Output of a DFT surrogate (not calculations).

1. Ga₄Zn₃AgPt₂ (space group P4̄m2, No. 115): ML-r2SCAN imaginary part of the interband dielectric function at 0.75 eV 56
2. Ag₇Cd₇Sc₆P₁₂ (space group Amm2, No. 38): ML-r2SCAN imaginary part of the interband dielectric function at 0.75 eV 7.5
3. NdNp2Mn6Zn4Cu2 (space group P-4m2): ML-r2SCAN imaginary part of the interband dielectric function at 0.75 eV 50.9
4. Ni₄Fe₅As₄ (space group I4/m, No. 87): ML-r2SCAN imaginary part of the interband dielectric function at 0.75 eV 48.3
5. Cu₃Sr (space group P6₃/mmc, No. 194): ML-r2SCAN imaginary part of the interband dielectric function at 0.75 eV 44.9
6. Ga₅ZrNi₄ (space group P4/mmm, No. 123): ML-r2SCAN imaginary part of the interband dielectric function at 0.75 eV 37.7
7. Sr₆SiZn₅ (space group Cmmm, No. 65): ML-r2SCAN imaginary part of the interband dielectric function at 0.75 eV 44.2
8. BiIn₂Th₆Pr₂As₁₀ (space group Cmcm, No. 63): ML-r2SCAN+rVV10 imaginary part of the interband dielectric function at 0.75 eV 13.2
9. Ga₃RhPt (space group C2/m, No. 12): ML-r2SCAN imaginary part of the interband dielectric function at 0.75 eV 38.0
10. Ta₂V₃ZnP₇Pd₉ (space group Pmc2₁, No. 26): ML-r2SCAN imaginary part of the interband dielectric function at 0.75 eV 36.1
11. Zr9Mo4Ni (space group P63/mmc): ML-r2SCAN imaginary part of the interband dielectric function at 0.75 eV 75
12. Ga₁₂Zn₄Al₄Sr₁₅Ba₅ (space group P6̄m2, No. 187): ML-r2SCAN imaginary part of the interband dielectric function at 0.75 eV 29.8